{"compound": "Ge5Sb12S5", "space_group": "P21/m", "method": "ML-HSE", "estimated lowest direct bandgap [eV]": 0.5}